Crystal	Space group	Theory	Bandwidth of hyperbolic dispersion [eV]
hexagonal NiPdMo	P-62m, #189	ML-DFT (r2SCAN)	0.00